Rough figures, taken from calculations and perturbed at random.

The approximate HSE06 with spin–orbit coupling result for the conduction band discontinuity ΔE_c (positive if higher in Si0.875Sn0.125) of Ge0.53125Si0.46875/Sn0.125Si0.875, coherently strained to (001)-oriented Si0.25Ge0.75 is -0.1 eV.
With the approximate r2SCAN functional, the binding energy ((S_O-Zr_Hf)[6+] from S_O[6+] + Zr_Hf[0], positive if bound) for S on O's site next to Zr on Hf's site in monoclinic HfO2 (P21/c) (remark: S_O–Zr_Hf(+6) has rearranged away from the named sites; S_O–Zr_Hf(+6) may not be converged; the host may rearrange around S_O(+6); S_O(+6) may not be converged) works out to 0.22 eV.
Next is He_i migration in tetragonal SnO2 (P42/mnm, rutile, net charge 0), where approximate r2SCAN puts the energy barrier for migration along [0 0 1] at about 0.34 eV.
At the approximate r²SCAN (VASP, grain ang: 14, mesh ang: 45, relaxed ang: 9) level, the energy of segregation per defect for the H-decorated Σ11(113) boundary in Co (interstitial position 1) is 0.1 eV.
As for O on C's site next to S on C's site in C (Fd-3m), the binding energy ((O_C-S_C)[2+] from O_C[0] + S_C[2+], positive if bound) with approximate r2SCAN comes out at 2.89 eV.
In the approximate r²SCAN+rVV10 with HSE06 band edges description of a bilayer with Cu2WS4 on top of WTe2, the conduction band discontinuity ΔE_c (positive if higher in Cu2WS4) is about -0.1 eV.
Approximate r²SCAN+rVV10 with HSE06 band edges predicts the valence band discontinuity ΔE_v (positive if higher in InOCl) for a bilayer with MgCl2 on top of InOCl (remark: this method failed a lab check: barrier for holes) to be about 0.59 eV.
Method: approximate HSE06; property: (2+/+) level's depth below the conduction band minimum; structure: Al on Zr's site next to Ta on Zr's site in monoclinic ZrO2 (P21/c) (remark: the host may rearrange around Al_Zr–Ta_Zr(+2)); value: about 5.03 eV.
As for a (20-21) grain boundary in Ru with C in hole 2, the energy of segregation per defect with approximate r2SCAN comes out at about -1.17 eV.
Based on approximate HSE06, the ΔE (interstitial in Si bulk minus main interface site) for interstitial oxygen at the interface of silicon grown on (001)-oriented Si0.75Ge0.25 (1.66×10¹⁴ atoms/cm²) (remark: the alloy is an ordered stand-in; a nearly equal site gives another shift) is estimated at 0.04 eV.
Turning to a bilayer with PbBi2Te4 on top of SnSe2 (remark: this method failed a lab check: barrier for holes), the approximate r²SCAN+rVV10 with HSE06 band edges valence band discontinuity ΔE_v (positive if higher in SnSe2) amounts to about -0.83 eV.
[approximate r2SCAN] The (5+/4+) level relative to the valence band maximum for substitutional N on the O site in monoclinic ZnGaInO4 (P2/m, ordered alloy structure) (remark: N_O(+5) may not be converged; N_O(+4) may not be converged) is -0.66 eV.
The approximate HSE06 result for the (2+/+) level's depth below the conduction band minimum of a complex of substitutional Si on the Ga site and an As-on-Ga antisite in GaAs is 1.24 eV.
Q: What is the approximate r²SCAN+rVV10 with HSE06 band edges valence band discontinuity ΔE_v (positive if higher in Mo0.5W0.5S2) for a bilayer with MgAl2S4 on top of W0.5Mo0.5S2 (remark: this method failed a lab check: barrier for holes)? A: 0.24 eV.
